Machine-learning estimates for materials that may not exist (not simulated directly)

We ran ML-r²SCAN on PdRh12 [I4/mmm] and found that its RMS Fermi velocity is 4.14 ×10⁵ m/s.